Neural-network predictions for real and hypothetical materials:

When the (001) HfSeS surface in P21/m, monoclinic (from the bulk band edges) is calculated with ML-r2SCAN+rVV10, the ionisation energy is 6.10 eV.
When the (001) surface of BaLaCuS3 in Cmcm (from the bulk band edges) is calculated with ML-r²SCAN, the ionisation energy is 4.53 eV.
When the (01-111) surface of Bi2Te2S in R-3m (from the bulk band edges) is calculated with ML-r2SCAN+rVV10, the ionisation energy is 5.05 eV.
We ran ML-r²SCAN on the (111) surface of Cs8SrPu4Be3O24 in P-1 (from the bulk band edges) and found that its ionisation energy is 4.44 eV.
When the (01-1) surface of In2O(PO4) in P-1 (from the bulk band edges) is calculated with ML-r²SCAN, the ionisation energy is 6.76 eV.
When the (001) CuCa2(AsO4)2 surface in P-1, triclinic (from the bulk band edges) is calculated with ML-r²SCAN, the ionisation energy is 6.90 eV.
When the (100) CsLuW2O8 surface in P2/c, monoclinic (from the bulk band edges) is calculated with ML-HSE, the ionisation energy is 5.42 eV.
When the (101) surface of CdAgVO4 in P21/m (from the bulk band edges) is calculated with ML-HSE, the ionisation energy is 7.21 eV.
We ran ML-r²SCAN on the (110) BaY9Cu7Si3S24 surface in Cc, monoclinic (from the bulk band edges) and found that its ionisation energy is 5.27 eV.
When the (100) CuNi(CrO4)2 surface in P2, monoclinic (from the bulk band edges) is calculated with ML-HSE, the ionisation energy is 8.66 eV.
When the (01-12) RaCaGe14P24 surface in R-3, rhombohedral (from the bulk band edges) is calculated with ML-r²SCAN, the ionisation energy is 4.97 eV.
When the (10-1) La2ZnSiTeO10 surface in P2/c, monoclinic (from the bulk band edges) is calculated with ML-r2SCAN+U, the ionisation energy is 6.77 eV.